Surrogate-model predictions

Crystal, Symmetry, System, Functional, Remark, Result
bixbyite In2O3, Ia-3, Hf on In's site next to S on O's site, ML-hybrid DFT (HSE06), shallow levels aren't counted, (3+/1+) transition level above the valence band 1.25 eV
baddeleyite (zirconium oxide), -, pair made of C on the Zr site and Y on the Zr site, surrogate hybrid DFT (HSE06), shallow levels aren't counted, (1+/0) donor level above the valence band 0.73 eV